Task: estimate the ML-DD-RSH-CAM result for N on O's site in CsLiCdP4O12 (C2/m) (remark: further charges may be stable).
Answer: transition level above valence band (0/-1) 4.37 eV

Q: What does ML-r2SCAN+rVV10 give for Pca21 HfO2(110) on R-3c AlF3(01-12) (remark: this method failed a lab check)?
A: The work of separation is 1.14 J/m².

Task: estimate the ML-r2SCAN+rVV10 result for the (001) surface of BaIr2F12 (P-1) (from the bulk band edges).
Answer: ionization potential 8.11 eV

Task: estimate the ML-r2SCAN result for the neutral Ir vacancy in GeIrTe (Pbca, No. 61) (Ir-rich).
Answer: defect formation energy 3.34 eV

Q: What does ML-r2SCAN with HSE06 band edges give for the As self-interstitial in BAs (F-43m, No. 216) (remark: further charges may be stable)?
A: The transition level above valence band (0/-1) is 1.09 eV.

Task: estimate the ML-r2SCAN result for Al in Ta at 550 K.
Answer: free energy of segregation to grain boundaries -0.62 eV

Q: What does ML-r2SCAN with HSE06's shift give for amorphous aluminum potassium lutetium oxide (K/(Al+K+Lu) = 0.14, Lu/(Al+K+Lu) = 0.09) (remark: a learned potential made the glass; this method failed a lab check)?
A: The estimated Tauc gap is 5.38 eV.

Q: What does ML-r2SCAN give for a (110) slab of Al₂SiO₂N₂ (P4₁22, No. 91)?
A: The ionization potential is 5.59 eV.

Q: What does ML-r2SCAN+rVV10 give for a (100) slab of NdBCSe (Cmce, No. 64)?
A: The surface energy is 0.34 J/m².

Task: estimate the ML-r2SCAN+rVV10 result for amorphous zirconium sodium oxide (Na/(Zr+Na) = 0.46) (remark: a learned potential made the glass).
Answer: formation energy -3.12 eV/atom

Task: estimate the ML-r2SCAN result for amorphous titanium zirconium lanthanum oxide (Zr/(Ti+Zr+La) = 0.39, La/(Ti+Zr+La) = 0.19) (remark: a learned potential made the glass).
Answer: static dielectric constant 25.7

Task: estimate the ML-PBEsol result for La2Pd15Zn2 (P4332).
Answer: resistivity at 300 K 64 μΩ cm